## Sr4GaIrC8 [P2_1/c, #14]
ML-hybrid DFT (HSE06) results
estimated band gap: 1.1 eV

## La24Ti8Ga4Ge17 [Cmm2, #35]
ML-DFT (r2SCAN) results
bulk modulus: 62 GPa